ML estimates for possibly hypothetical materials:

[ML-r2SCAN+rVV10] HfWSe₄ (Pmma, orthorhombic): cohesive energy = 5.3 eV/atom
[ML-r2SCAN+rVV10] InHf4Si6Te2 (Cmmm): cohesive energy = 5.6 eV/atom
[ML-r2SCAN+rVV10] ordered Mg₀.₂Hg₀.₈S (R3̄m, rhombohedral): cohesive energy = 2.4 eV/atom
[ML-r²SCAN] MoFeY₆C₃ (P4̄m2, tetragonal): cohesive energy = 5.5 eV/atom
[ML-r2SCAN+rVV10] Sc₃SiAs₅ (P6₃/mcm, hexagonal): cohesive energy = 4.6 eV/atom
[ML-r²SCAN] Al₃PdZr₃ (Cmcm, orthorhombic): cohesive energy = 5.2 eV/atom
[ML-r²SCAN] CsNiH3 (P63/mmc): cohesive energy = 2.7 eV/atom
[ML-r2SCAN+rVV10] Mo₄K₂P₂S₂₁ (Imm2, orthorhombic): cohesive energy = 4.1 eV/atom
[ML-r2SCAN+rVV10] ScSn3N (P4/nmm): cohesive energy = 4.4 eV/atom
[ML-r²SCAN] Ag₂SiTe₂S (Cmc2₁, orthorhombic): cohesive energy = 3.2 eV/atom
[ML-r²SCAN] Nb5Ag4PbSe12 (Pm): cohesive energy = 4.2 eV/atom
[ML-r²SCAN] TiLi₂B₂₁N₁₇ (C2/c, monoclinic): cohesive energy = 6.5 eV/atom